Estimates for ideal, clean interfaces

Pnma Pt3Ge2(100) on Fm-3m K2S(110) was studied in ML-estimated r2SCAN+rVV10 (remark: this method failed a lab check: work of separation), where its work of separation equals 1.19 J/m².